Surrogate-model predictions

{"compound": "Im-3m Li(110) on Pm-3m NdCd(110)", "method": "surrogate r2SCAN+rVV10", "W_sep [J/m²]": 1.38}
{"compound": "CuSe₂ (010) on top of RuAl (110)", "method": "surrogate r2SCAN+rVV10", "W_sep [J/m²]": 2.24}